These calculated values have been blurred a little, so none is exact

crystal & case & functional & remark & E_B (neutral) [eV] \\
\hline
monoclinic HfO2 & Ca on Hf's site next to interstitial Cu & approximate HSE06 & the host may rearrange around Ca_Hf(0) & 6.77 \\